formula & symmetry & method & result \\
\hline
Na$_{2}$CuZr$_{4}$O$_{10}$ & P-1 & ML-HSE06 & predicted VBM–CBM gap 3.74 eV \\
KCa$_{2}$Zr$_{9}$OsO$_{9}$ & P2/m & ML-r²SCAN & ΔH$_{f}$ -2.55 eV/atom \\